Predictions of a model fitted to DFT for real and hypothetical materials (not first-principles results)

At the ML-r2SCAN+rVV10 with HSE06 band edges level, P on In's site in Sr3In2P4 in C2/c (in the growth that favours it most) (remark: further charges may be stable) shows a formation energy with Fermi level in mid gap of 1.45 eV.
At the ML model of the study of a defect (r2SCAN+rVV10, against HSE06's band edges) level, an interstitial fluorine atom (F_i) in ordered Hg0.75Cd0.25Te in P-43m, no. 215 (remark: further charges may be stable) shows a defect's formation energy in mid-gap, under the growth that favours it of 0.95 eV.
At the ML-r2SCAN with HSE06 band edges level, arsenic substituting for selenium (As_Se) in ZnSe (zinc selenide) in F-43m, no. 216 (in the growth that favours it most) (remark: further charges may be stable) shows a formation energy with Fermi level in mid gap of 0.52 eV.
At the ML-r2SCAN+rVV10 with HSE06 band edges level, fluorine substituting for tellurium (F_Te) in Ag2CdGeTe2Se2 in C2, no. 5 (in the growth that favours it most) (remark: further charges may be stable) shows a formation energy with Fermi level in mid gap of 1.27 eV.
At the ML-r2SCAN+rVV10 with HSE06 band edges level, fluorine substituting for selenium (F_Se) in GaSe (gallium selenide) in R3m, no. 160 (in the growth that favours it most) (remark: further charges may be stable) shows a formation energy with Fermi level in mid gap of 1.62 eV.
At the ML-r2SCAN with HSE06 band edges level, sodium substituting for calcium (Na_Ca) in CaAl2O(BO3)2 in R-3c, no. 167 (in the growth that favours it most) (remark: further charges may be stable) shows a formation energy with Fermi level in mid gap of 0.34 eV.
At the ML-r2SCAN with HSE06 band edges level, fluorine substituting for oxygen (F_O) in BaTeO3 (barium tellurite) in P21/m, no. 11 (in the growth that favours it most) (remark: further charges may be stable) shows a formation energy with Fermi level in mid gap of 0.74 eV.
At the ML-r2SCAN with HSE06 band edges level, manganese substituting for tantalum (Mn_Ta) in SrTa2O6 (strontium metatantalate) in P21/c, no. 14 (in the growth that favours it most) (remark: further charges may be stable) shows a formation energy with Fermi level in mid gap of 0.36 eV.
According to ML-r2SCAN with HSE06 band edges, nitrogen substituting for oxygen (N_O) in BeCd3O4 in P-43m, no. 215 (in the growth that favours it most) (remark: further charges may be stable) has a formation energy with Fermi level in mid gap of 3.15 eV.
According to ML-r2SCAN+rVV10 with HSE06 band edges, the radium vacancy (V_Ra) in Ra3Mg2Ge2Se7 in Fm-3m, no. 225 (in the growth that favours it most) (remark: further charges may be stable) has a formation energy with Fermi level in mid gap of -0.11 eV.
According to an ML model of the study of a defect (r2SCAN, against HSE06's band edges, with one trapped carrier's self-interaction removed), As on Br's site in AsTeO4Br in Pnma (remark: further charges may be stable) has a defect's formation energy in mid-gap, under the growth that favours it of 3.06 eV.
According to ML-r2SCAN+rVV10 with HSE06 band edges, an interstitial silver atom (Ag_i) in La10Se19 in P42/n, no. 86 (in the growth that favours it most) (remark: further charges may be stable) has a formation energy with Fermi level in mid gap of 1.02 eV.